La3ZnN (Pm-3m), neutral Zn vacancy, Zn-rich by ML-r2SCAN → formation energy 1.53 eV
Mg4Te3MoRu4O24 (#6) by ML-r2SCAN → electronic permittivity 6.39
ScHf5N6 (C2/m) by ML-r2SCAN → estimated band gap 0.00 eV
FeAlIr6 (#123) by ML-HSE06 → estimated band gap 0.00 eV
tetragonal copper gallium sulfide (103) contacted by cubic BaMoO3(110), lattice match 2 by ML-r²SCAN+rVV10 with HSE06 band edges (remark: this method failed a lab check) → electron barrier 1.10 eV
Nb2WGa2 (P4mm) by ML-r2SCAN → shear modulus 96 GPa
Fm-3m Cu(111) on Pnma BaCO3(100), fit 2 by ML-r²SCAN+rVV10 with HSE06 band edges (remark: this method failed a lab check) → electron barrier 2.98 eV
CuZn(110) on top of sodium fluoride (001) (rock salt structure) by ML-r²SCAN+rVV10 with HSE06 band edges → electron barrier 4.11 eV
Sc5Te3 (#193), (11-20) surface by ML-r²SCAN+rVV10 → work function 3.58 eV
SeS7N6O4F2 (#1), F/O site exchange, charge: 0 by ML-r2SCAN → energy to exchange two nearby atoms 0.45 eV
BaNiIn4 (#51), vacancy-mediated barium self-diffusion, path: the easiest by ML-r²SCAN on a learned potential's paths → migration barrier 1.69 eV
film of hexagonal boron nitride (0001) on orthorhombic calcium titanate (001) by ML-r²SCAN+rVV10 (remark: this method failed a lab check) → work of separation 0.38 J/m²
Fr2PdBr6 (Fm-3m) by ML-r²SCAN+rVV10 (remark: without LO-TO splitting) → highest zone-center phonon frequency 233 cm⁻¹
SrCa2Mo2WO12 (#188), 300 K by ML-r2SCAN → isotopically pure lattice thermal conductivity 1.52 W/(m K)
Ba6Se3SCl2 (I4/mmm) by ML-r²SCAN+rVV10 → plasma frequency 3.42 eV
Nb3Hf2Si3 (#193) by ML-r2SCAN → estimated band gap 0.00 eV
Ag8Ru3WO2F22 (#7), selenium substituting for fluorine, in the growth regime where the defect forms most readily by ML-r²SCAN with HSE06 band edges (remark: further charges may be stable) → formation energy with Fermi level in mid gap 1.99 eV
Co3Bi7O13I (#161) by ML-r²SCAN+U → mean electron effective mass 0.87 electron masses
fcc Ga, dilute-limit Mn incorporation by ML-r2SCAN → heat of solution from its element -0.29 eV
amorphous Mo57Ta29Sr14 oxide by ML-r2SCAN (remark: a learned potential made the glass) → static dielectric constant 14.0
CaNi2(PO4)2 (C2/c) by ML-r²SCAN+U → estimated band gap 3.72 eV
Sr12Ta6Cr2Mo (#35) by ML-r2SCAN → plasma frequency 1.65 eV
Eu2AmC3O12 (#13) by ML-HSE06 → electronic permittivity 3.83
fcc Ni, dilute-limit Sn incorporation by ML-r2SCAN → heat of solution from its element 0.05 eV